At the ML-DD-RSH-CAM level, interstitial Bi (Bi_i) in Bi3AlS6 [Cmc21] (remark: further charges may be stable) shows a transition level below conduction band (+1/0) of 0.27 eV.

At the ML-r2SCAN+rVV10 with HSE06 band edges level, In on Cd's site in Ag2CdGeTe3O [Cm] (remark: further charges may be stable) shows a transition level below conduction band (+1/0) of 0.04 eV.

At the ML-HSE06 hybrid DFT level, a S-site vacancy (V_S) in copper(I) tetrathiomolybdate [P-42m] (remark: further charges may be stable) shows a transition level below conduction band (+1/0) of 1.35 eV.

According to ML-r2SCAN with HSE06 band edges, a P atom occupying a Be lattice site (P_Be) in beryllium sulfide [F-43m] (remark: further charges may be stable) has a transition level below conduction band (+1/0) of 0.93 eV.